These calculated values have been blurred a little, so none is exact.

The approximate HSE06 E_bind (neutral pair from neutral constituents, positive means attraction) for the complex formed by As-site S and As on the Ga site (SAs–AsGa) in zinc-blende GaAs is 0.9 eV.
Entry for the complex formed by an O interstitial and a H interstitial (O_i–H_i) in zinc-blende SiGe (modeled as an ordered alloy): approximate HSE06 metastable transition level ε(+1/0) measured down from the CBM = 0.96 eV.
Checked the approximate r²SCAN energy change on moving from the main interface site to an interstitial site in the interior of Si0.75Ge0.25 for N_Ge or N_Si at the Si0.75Ge0.25/Si(001) interface (incorporated dose: 1.69x10^14 at/cm2) (remark: another sort of site lies lower; the alloy is an ordered stand-in; a nearly equal site gives another shift) and got -0.27 eV.
Going by approximate HSE06 with spin–orbit coupling, the band offset CBM(GaSb) − CBM(In0.25Al0.75Sb) for the InAlSb (25% In)/GaSb heterojunction, coherently strained to (110)-oriented GaSb should be about -0.05 eV.
For the F interstitial at the interface between GaP and the Si(001) substrate (incorporated dose: 1.69x10^14 at/cm2), the impurity segregation energy (interface minus bulk GaP) expected from approximate HSE06 is about -0.7 eV.
Entry for the TaSi2(10-10) [P6_422]/InGaP2(100) [P-4m2] [zincblende (110)] contact (remark: this method failed a lab check: a barrier's change between two metals on one substrate): approximate r2SCAN+rVV10 with HSE06 band edges p-SBH = about 0.8 eV.
Question: For TeO3(01-12) [R-3c]/GaGeTe(0001) [R-3m], what is the band offset CBM(TeO3) − CBM(GaGeTe) in approximate r2SCAN+rVV10 with HSE06 band edges? Answer: -0.1 eV.
[approximate HSE06] The E_bind ((Al_Sc–Va_O)^{0} from Al_Sc^{0} + Va_O^{0}, positive means attraction) for the complex formed by a vacant O site and Sc-site Al (VO–AlSc) in C-type Sc2O3 is -0.21 eV.
For a system consisting of Nb in Rh at 650 K, the approximate r²SCAN segregation energy at the most favourable site is 0.0 eV.
Within the approximate HSE06 approximation, the transition level ε(0/−1) measured from the VBM for the complex formed by O-site N and Ga-site In (NO–InGa) in β-Ga2O3 (C2/m) takes the value about 2.5 eV.
In the approximate HSE06 description of the complex formed by N-site S and N-site S (SN–SN) in wurtzite AlN (P6_3mc), the E_bind (neutral pair from neutral constituents, positive means attraction) is 0.3 eV.
